Surrogate-model predictions

According to surrogate HSE06, interstitial Co next to interstitial Hf in monoclinic HfO2 in P21/c (remark: shallow levels aren't counted) has a transition level above valence band (-1/-2) of 5.47 eV. According to ML-HSE06, the complex formed by yttrium incorporated on the tin sublattice and chromium at an interstitial site (Y_Sn–Crᵢ) in romarchite (tin monoxide) (remark: shallow levels aren't counted) has a transition level above valence band (+2/+1) of 0.3 eV. According to ML-estimated HSE06, the complex formed by lithium incorporated on the titanium sublattice and silicon incorporated on the titanium sublattice (Li_Ti–Si_Ti) in anatase titanium dioxide in I4₁/amd, no. 141 has a binding energy (positive if they attract) (Li_Ti(0) + Si_Ti(0) → Li_Ti–Si_Ti(0)) of 0.61 eV. According to ML-HSE06, the complex formed by fluorine incorporated on the oxygen sublattice and potassium incorporated on the magnesium sublattice (F_O–K_Mg) in MgO (magnesium oxide) has a binding energy (positive if they attract) (F_O(+1) + K_Mg(+1) → F_O–K_Mg(+2)) of 0.24 eV. According to estimated HSE06, the complex formed by phosphorus incorporated on the oxygen sublattice and hydrogen at an interstitial site (P_O–Hᵢ) in theta-alumina (remark: shallow levels aren't counted) has a transition level above valence band (+4/+2) of 0.82 eV. According to ML-predicted HSE06, vacancy-mediated niobium diffusion on the lanthanum sublattice in hexagonal lanthanum oxide in P3̄m1, no. 164 (singly negative) has a migration barrier of 2 eV. According to estimated HSE06, interstitial Cu next to interstitial O in alpha-quartz SiO2 in P3221 has a binding energy (positive if they attract) (Fermi level at the conduction band's bottom) of -0.59 eV. At the ML-predicted HSE06 level, the complex formed by manganese incorporated on the gallium sublattice and zinc incorporated on the gallium sublattice (Mn_Ga–Zn_Ga) in GaN (gallium nitride) shows a binding energy (positive if they attract) (between neutral defects) of 1.19 eV. At the estimated HSE06 level, the complex formed by tin incorporated on the zirconium sublattice and carbon at an interstitial site (Sn_Zr–Cᵢ) in ZrSiO₄ (zirconium silicate) in I4₁/amd, no. 141 shows a binding energy (positive if they attract) (Sn_Zr(0) + C_i(+2) → Sn_Zr–C_i(+2)) of 0.84 eV. According to estimated HSE06, the complex formed by sodium incorporated on the indium sublattice and fluorine at an interstitial site (Na_In–Fᵢ) in c-indium oxide has a binding energy (positive if they attract) (Na_In(-1) + F_i(0) → Na_In–F_i(-1)) of 1.02 eV. At the ML-estimated HSE06 level, Sn on Si's site next to a vacancy of Si in 4H-SiC in P63mc shows a binding energy (positive if they attract) (Fermi level at the valence band's top) of 0.19 eV. At the ML-r2SCAN level, bismuth interstitial migration in zincblende boron nitride in F4̄3m, no. 216 (singly positive) shows a migration barrier of 2.16 eV. At the ML-HSE06 level, Br on O's site next to N on O's site in HfZrO4 in Pc (an ordered alloy) (remark: shallow levels aren't counted) shows a transition level below conduction band (0/-2) of 0.44 eV. According to estimated HSE06, the complex formed by lithium at an interstitial site and vanadium at an interstitial site in Si (silicon) has a binding energy (positive if they attract) (Fermi level at the valence band's top) of -0.48 eV. According to ML-estimated HSE06, the complex formed by a substitutional oxygen impurity and vanadium at an interstitial site in diamond (carbon) has a binding energy (positive if they attract) (O_C(-1) + vanadium_i(0) → O_C–vanadium_i(-1)) of 5.53 eV. According to surrogate HSE06, N on O's site next to N on O's site in wurtzite BeO in P63mc (remark: shallow levels aren't counted) has a transition level above valence band (-1/-2) of 3.85 eV. According to surrogate HSE06, the complex formed by silver incorporated on the yttrium sublattice and magnesium incorporated on the yttrium sublattice (Ag_Y–Mg_Y) in cubic yttrium oxide in Ia3̄, no. 206 has a binding energy (positive if they attract) (between neutral defects) of 0.95 eV. At the ML-HSE06 level, the complex formed by copper incorporated on the zirconium sublattice and fluorine incorporated on the oxygen sublattice (Cu_Zr–F_O) in m-zirconia shows a binding energy (positive if they attract) (Cu_Zr(-1) + F_O(+1) → Cu_Zr–F_O(0)) of 0.73 eV. At the ML-estimated HSE06 level, Mn on Si's site next to Se on O's site in Si2N2O in Cmc21 shows a binding energy (positive if they attract) (Mn_Si(-2) + Se_O(0) → Mn_Si–Se_O(-2)) of 0.54 eV. At the ML-HSE06 level, the complex formed by aluminum incorporated on the gallium sublattice and manganese at an interstitial site (Al_Ga–Mnᵢ) in GaAs (gallium arsenide) (remark: shallow levels aren't counted) shows a transition level below conduction band (+1/0) of 0.48 eV. At the surrogate HSE06 level, the complex formed by scandium incorporated on the germanium sublattice and copper at an interstitial site (Sc_Ge–Cuᵢ) in rutile germanium dioxide shows a binding energy (positive if they attract) (Fermi level at the conduction band's bottom) of 0.76 eV. At the ML-estimated HSE06 level, the complex formed by calcium incorporated on the gallium sublattice and nitrogen incorporated on the oxygen sublattice (Ca_Ga–N_O) in InGaZnO₄ (IGZO) in P2/m, no. 10 (an ordered alloy) shows a binding energy (positive if they attract) (Ca_Ga(-1) + N_O(+4) → Ca_Ga–N_O(+3)) of 1.84 eV. According to ML-predicted r2SCAN, vanadium interstitial migration in rhombohedral lithium tantalate in R3c, no. 161 (doubly positive) has a migration barrier of 2.09 eV. At the ML-predicted HSE06 level, the complex formed by iron incorporated on the aluminum sublattice and potassium incorporated on the aluminum sublattice (Fe_Al–K_Al) in AlN (aluminum nitride) shows a binding energy (positive if they attract) (Fe_Al(-1) + K_Al(-2) → Fe_Al–K_Al(-3)) of -0.81 eV.